Machine-learning estimates for materials that may not exist (not first-principles results):

1. As2Se3 (arsenic triselenide) (P21/c), chlorine incorporated on the selenium sublattice: ML-DFT-HSE06 (remark: further charges may be stable) (+1/0) level relative to the valence band maximum 1.17 eV
2. amorphous Sn66Sb19Ni15 oxide: ML-r²SCAN with HSE06's shift (remark: a learned potential made the glass; this method failed a lab check) estimated Tauc optical gap 2.31 eV
3. Li4TlBiO6 (lithium thallium bismuth oxide) (C2): ML-DFT-r2SCAN ΔHf -1.54 eV/atom
4. Nd9Ga7CoRh3 intermetallic (P4/mmm): ML-DFT-r2SCAN ΔHf -0.65 eV/atom
5. P63/mmc MgMoN2(10-12) on R-3c GaF3(01-12), fit 2: ML-r²SCAN+rVV10 with HSE06 band edges valence band offset ΔEv (positive if lower in the substrate) 6.16 eV
6. NaZnP (sodium zinc phosphide) (P4/nmm), tin incorporated on the zinc sublattice: ML-DD-RSH-CAM (remark: further charges may be stable) (+1/0) level relative to the valence band maximum 0.98 eV
7. Ir(111) on NaTaO3(120) (orthorhombic perovskite structure): ML-r²SCAN+rVV10 with HSE06 band edges n-type SBH 0.86 eV
8. RbLaSeS (R3m): ML-r²SCAN+rVV10 electron band mass 0.67 m_0
9. FrCsAg2Br2Cl2 (P21): ML-r²SCAN+rVV10 hole eff. mass 1.43 m_0
10. Ca9EuAl12NO31 (I-42m): ML-DFT-r2SCAN εs 10.8
11. BaNi(O2)2 (C2/m): ML-DFT-r2SCAN εs 11.8
12. Sc2Ni3ZnSb3 (scandium nickel zinc antimonide) (C2/m): ML-r²SCAN+rVV10 ΔHf -0.64 eV/atom